Estimated by a model fitted to DFT

At the ML-estimated r2SCAN level, interstitial Ga, q = +1 in rutile GeO2 shows a long-range migration barrier of 0.51 eV.
At the estimated HSE06 level, Mo on the B site paired with O at a N site in BN in F-43m shows a fixed-charge binding energy (q = +4) of -2.45 eV.